Al (111) on top of rutile-type SiO2 (100) by ML-r²SCAN+rVV10 with HSE06 band edges -> barrier height ΦBn 2.10 eV